Crystal & Theory & Remark & Effective workfunction Φ$_{eff}$ [eV] \\
\hline
Nb$_3$Ta/HfO$_2$, interfacial oxygen 7 nm⁻² & ML-DFT-r2SCAN & a learned potential made the glass; this method failed a lab check & 4.09 \\
largely disordered Zn$_3$Ca/HfSiO$_4$ & ML-DFT-r2SCAN & a learned potential made the glass; this method failed a lab check & 3.69 \\
YZr/HfO$_2$ & ML-DFT-r2SCAN & a learned potential made the glass; this method failed a lab check & 3.31 \\
Rh3Au on amorphous HfO2 & ML-DFT-r2SCAN & a learned potential made the glass; this method failed a lab check & 4.79 \\